Surrogate-model predictions for materials that may not exist.

Calculations on Si1−xGex (x = 0.4375)/C (substrate: Si0.75Ge0.25(001)) with ML-HSE06+SOC (remark: this method failed a lab check) yield a valence band step from C to Si0.5625Ge0.4375 of 0.9 eV.
With ML-r²SCAN+rVV10, we obtain for Dy4Sb3Ba (Pmmm) an E_form of -1.1 eV/atom.
Calculations on I41/amd Sn(100) on P63/mmc SrCuAs(10-10) with ML-r²SCAN+rVV10 with HSE06 band edges (remark: this method failed a lab check) yield a Schottky barrier to the conduction band of 0.6 eV.
Calculations on the Pt/c-BN(110) metal-semiconductor junction with ML-r²SCAN with HSE06 band edges (remark: this method failed a lab check) yield a Schottky barrier to the conduction band of 3.2 eV.
Calculations on amorphous silicon boron zirconium oxynitride (B/(Si+B+Zr) = 0.35, Zr/(Si+B+Zr) = 0.11, N/(N+O) = 0.42) with ML-r²SCAN+rVV10 (remark: a learned potential made the glass) yield an energy of formation from the elements of -2.1 eV/atom.
Calculations on the (105) surface of Ti3GeSe2 (Immm) with ML-r²SCAN+rVV10 yield a work function φ of 3.9 eV.
With ML-hybrid DFT (HSE06), we obtain for YSnOS2 (P4/nmm) an estimated energy gap of 0.0 eV.
Calculations on the (010) surface plane of gadolinium tantalum boride (GdTaB4) (Pbam) with an ML model of the study of adsorption in HSE06 (starting from r²SCAN's structures) yield a HSE06-calculated hydrogen adsorption energy ΔE_H of -1.4 eV.
With ML-DFT (r2SCAN), we obtain for Mn3Ge16Os2Pd3 (R-3m) an E_form of -0.1 eV/atom.
With ML-DFT (r2SCAN), we obtain for amorphous Si–N (69 at.% Si and 31 at.% N, mass density 2.321 g cm⁻³) (remark: a learned potential made the glass) a static dielectric constant of 13.
With ML-DFT (r2SCAN), we obtain for a neutral Ga vacancy (VGa) in Rh2SeGa (Fm-3m) (Ga-rich) a formation enthalpy of 0.4 eV.
With ML-hybrid DFT (HSE06), we obtain for NiPt6Al (Fmmm) an estimated energy gap of 0.0 eV.
With ML-r²SCAN+U, we obtain for CoGeN2 (P1) (at 300 K) a phonon thermal conductivity of the isotopically pure crystal of 38 W/m-K.
With ML-r²SCAN+rVV10, we obtain for Cu(111) bonded to Ga2O3(11−20) (corundum structure) (remark: this method failed a lab check) a separation work of 1.3 J/m².
With ML-DFT (r2SCAN), we obtain for a neutral O vacancy in CuO (F-43m) (O-rich) a formation enthalpy of 2.3 eV.
With ML-DFT (r2SCAN), we obtain for the RaLi2Nb2Cu2O6(11-1) surface (P1) a work function φ of 2.7 eV.